# Estimates from a network trained on simulations for real and hypothetical materials

## KBaSbO4 (I4mm), at 300 K
ML-DFT-r2SCAN results
c-axis phonon thermal conductivity k_ph: 2.43 W/mK

## orthorhombic Al2SeO6 (Pnnm), T = 300 K
ML-DFT-r2SCAN results
c-axis phonon thermal conductivity k_ph: 34.2 W/mK

## monoclinic LaKO2 (C2/c), T = 300 K
ML-DFT-r2SCAN results
c-axis phonon thermal conductivity k_ph: 2.76 W/mK

## triclinic In5Ca4KSe5O6 (P-1), T = 300 K
ML-r²SCAN+rVV10 results
c-axis phonon thermal conductivity k_ph: 0.82 W/mK

## Ba2MgSbAs (P21/m), at 300 K
ML-r²SCAN+rVV10 results
c-axis phonon thermal conductivity k_ph: 1.26 W/mK

## monoclinic Cd2P7I (P21/m), T = 300 K
ML-r²SCAN+rVV10 results
c-axis phonon thermal conductivity k_ph: 1.18 W/mK

## orthorhombic Cr2O5P (Pnma), T = 300 K
ML-r²SCAN+U results
c-axis phonon thermal conductivity k_ph: 4.8 W/mK

## tetragonal WCaBa2O6 (I4/m), T = 300 K
ML-DFT-r2SCAN results
c-axis phonon thermal conductivity k_ph: 1.53 W/mK

## monoclinic Pt3Mg2O8 (C2/m), T = 300 K
ML-DFT-r2SCAN results
c-axis phonon thermal conductivity k_ph: 39 W/mK

## monoclinic CrMgBaO5 (P21/c), T = 300 K
ML-DFT-r2SCAN results
c-axis phonon thermal conductivity k_ph: 1.28 W/mK

## triclinic Mo3La4O12 (P-1), T = 300 K
ML-r²SCAN+U results
c-axis phonon thermal conductivity k_ph: 4.0 W/mK

## hexagonal NbInMn2O6 (P63/mmc), T = 300 K
ML-r²SCAN+U results
c-axis phonon thermal conductivity k_ph: 4.8 W/mK

## orthorhombic InNdSrO4 (P212121), T = 300 K
ML-DFT-r2SCAN results
c-axis phonon thermal conductivity k_ph: 2.65 W/mK

## rhombohedral BaGe7Si12 (R-3), T = 300 K
ML-DFT-r2SCAN results
c-axis phonon thermal conductivity k_ph: 5.8 W/mK

## Hf3TeO8 (P21/c), at 300 K
ML-DFT-r2SCAN results
c-axis phonon thermal conductivity k_ph: 3.6 W/mK

## tetragonal MoCuZn2O6 (I4/mmm), T = 300 K
ML-DFT-r2SCAN results
c-axis phonon thermal conductivity k_ph: 2.35 W/mK